These calculated values have been blurred a little, so none is exact

We ran approximate HSE06 on the Si_Ga-Zn_Ga complex in CuAu-I ordered InGaAs2 in P-4m2 (an ordered alloy) and found that its binding energy (positive if they attract) (Fermi level at the valence band's top) is 0.67 eV.
When the nearest-neighbour configuration of one Ga atom in place of a host Sn atom and the O monovacancy in α-SnO is calculated with approximate HSE06, the transition level above valence band (+1/-1) is 0.17 eV.